Estimates from a network trained on simulations for known or invented materials:

Within ML-r2SCAN, Al₈P₆Te₃ (space group P3m1) is found to have a direction-averaged phonon thermal conductivity of the isotopically pure crystal at 300 K from the Boltzmann transport equation with r2SCAN of 16 W m⁻¹ K⁻¹.

Within ML-r2SCAN+rVV10, CaIrTi3 (space group I4mm) is found to have a shear modulus μ of 34 GPa.

Li₃Ga₃GeTe₄Se₄ (space group P2) was studied in ML-r2SCAN+rVV10, where its predicted band gap equals 1.5 eV.

Within ML-r2SCAN+rVV10, ReICl₃ (space group C2/m) is found to have an electron effective mass m* of 4 m0.